A fitted model's guesses for known or invented materials (not calculations)

ML-r2SCAN with hybrid band edges gives a-Nb0.6Hf0.4O2.3 on top of gallium nitride (remark: a learned potential made the glass; this method failed a lab check) an electron barrier of 0.98 eV. ML-r2SCAN with hybrid band edges gives a-Ta0.7Hf0.3O2.35 on top of germanium (remark: a learned potential made the glass; this method failed a lab check) an electron barrier of 1.87 eV. ML-r2SCAN with hybrid band edges gives a-TiO2 on top of gallium antimonide (remark: a learned potential made the glass; this method failed a lab check) an electron barrier of 0.72 eV. ML-r2SCAN with hybrid band edges predicts that amorphous Tb2O3 on InSb (remark: a learned potential made the glass; this method failed a lab check; 4f levels left out) has an electron barrier of 2.80 eV.